Estimated by a model fitted to DFT

At the ML-predicted r2SCAN meta-GGA level, Auᵢ diffusion in WSe₂ in P6₃/mmc (bulk 2H, charge state +1) shows a migration barrier of 0.73 eV.
According to ML-estimated HSE06 hybrid DFT, As incorporated on the Si sublattice complexed with Mg incorporated on the Si sublattice in 4H-SiC in P6₃mc (remark: shallow levels aren't counted) has a transition level above valence band (+1/0) of 0.31 eV.
At the ML-estimated HSE06 hybrid DFT level, La incorporated on the Ga sublattice complexed with vanadium at an interstitial site in GaN (remark: shallow levels aren't counted) shows a transition level above valence band (+2/+1) of 2.12 eV.
According to surrogate HSE06 hybrid DFT, Li on Ti's site next to Si on Ti's site in rutile TiO2 in P42/mnm has a binding energy (positive if they attract) (Fermi level at the host's own trapped hole's level) of 0.25 eV.
According to estimated HSE06 hybrid DFT, Ga incorporated on the Al sublattice complexed with W incorporated on the Al sublattice in θ-Al₂O₃ (remark: shallow levels aren't counted) has a transition level above valence band (+3/+2) of 1.74 eV.
At the ML-HSE06 hybrid DFT level, Te incorporated on the S sublattice complexed with H at an interstitial site in 2H-MoS₂ (remark: shallow levels aren't counted) shows a transition level above valence band (+1/0) of 1.05 eV.
According to estimated HSE06 hybrid DFT, Cd incorporated on the Hf sublattice complexed with Zr incorporated on the Hf sublattice in ferroelectric orthorhombic HfO₂ (remark: shallow levels aren't counted) has a transition level above valence band (+2/+1) of 0.32 eV.
According to ML-HSE06 hybrid DFT, Li at an interstitial site complexed with Li at an interstitial site in Ge has a binding energy (positive if they attract) (between neutral defects) of 0 eV.
At the ML-estimated HSE06 hybrid DFT level, C incorporated on the B sublattice complexed with Lu incorporated on the B sublattice in h-BN (remark: shallow levels aren't counted) shows a transition level above valence band (-1/-2) of 5.53 eV.
At the ML-HSE06 hybrid DFT level, N at an interstitial site complexed with Ni at an interstitial site in GaSb (remark: shallow levels aren't counted) shows a transition level above valence band (+1/-1) of 0.13 eV.
At the ML-estimated HSE06 hybrid DFT level, Ta incorporated on the Zr sublattice complexed with Ti incorporated on the Zr sublattice in monoclinic ZrO₂ (remark: shallow levels aren't counted) shows a transition level below conduction band (+1/0) of 1.7 eV.
According to ML-predicted HSE06 hybrid DFT, Ga on Si's site next to Sn on Si's site in ZrSiO4 in I41/amd has a binding energy (positive if they attract) (between neutral defects) of 0.06 eV.